Surrogate-model predictions for possibly hypothetical materials:

Compound  Functional  Remark  CBO (Si0.7Ge0.3O2 minus GaN) [eV]
amorphous Si0.7Ge0.3O2 on GaN  ML-r2SCAN with hybrid band edges  a learned potential made the glass; this method failed a lab check  2.75